To the reader: each result here is what a machine-learned model estimates the named functional would give, not a calculation or measurement. Some random noise has been added.

The predicted relaxed separation energy per unit area for the Pd(111)/C-ended tungsten carbide-type WC(0001) interface with a sheet density of 6.8e14 Cl atoms per cm² (remark: this method has passed no lab check, and failed one on pairs that react), using ML-predicted r2SCAN+rVV10, is 1.2 J/m².
System: a pair of adjacent defects in fluorite CaF2 comprising Co on the Ca sublattice and the Si_F substitutional defect (remark: all defects neutral); functional: ML-predicted HSE06; binding energy: 8.3 eV.
The ML-predicted HSE06 prediction for the binding energy (drop in energy from two distant neutral defects to one neutral pair) of a vacancy on the B sublattice and the P_As substitutional defect on neighbouring sites in zinc-blende BAs is about 1.1 eV.
In ML-predicted HSE06, the defect-pair binding energy associated with a pair of adjacent defects in wurtzite GaN comprising an extra F atom between lattice sites and the Ru_i defect (remark: all defects neutral) is 3.42 eV.
The predicted pair binding energy (neutral charge states, negative if unbound) for a single Ag atom replacing Zr directly beside Ag on the Zr sublattice in monoclinic ZrO2, using ML-predicted HSE06, is 0.4 eV.
If ML-predicted HSE06 is used for the first-neighbour pair formed by As at a site normally held by Se and the Ti-on-W substitution in bulk 2H-WSe2, the resulting pair dissociation energy (energy needed to split the neutral pair into isolated neutral defects) is 0.2 eV.
Note on the Cr(110)/TaN-ended TaN(11-21) (ε-TaN structure) junction incorporating 5.7e14 atoms/cm² of P (remark: this method has passed no lab check, and failed one on pairs that react): work of separation with ML-predicted r2SCAN+rVV10 is about 2.0 J/m2.
The complex binding energy (sum of the two neutral formation energies minus that of the neutral pair) that ML-predicted HSE06 assigns to a defect pair in SiGe with C on the Ge sublattice next to Pd on the Si sublattice is 0.98 eV.
The ML-predicted r2SCAN+rVV10 result for the impurity-modified work of separation of a film of W(110) on Y2SiO5(-111) (X2 oxyorthosilicate structure) with an amount of H equivalent to 2/3 ML at the interface (remark: this method failed a lab check: a work of adhesion's change between two substrates) is 0.9 J/m2.
For the pairwise binding energy for an extra W atom between lattice sites with substitutional Zr on the Si site as its nearest neighbour in SiGe (remark: all defects neutral), the ML-predicted HSE06 value is 1.0 eV.
